Estimates for ideal, clean interfaces

F-43m InAs(110) on R-3 Ba2BiSbO6(10-14) by ML-estimated r2SCAN+rVV10 => separation work 0.66 J/m²
Fm-3m Cu(100) on R-3m KLaTe2(10-14) by ML-estimated r2SCAN+rVV10 (remark: this method failed a lab check: work of separation) => separation work 1.01 J/m²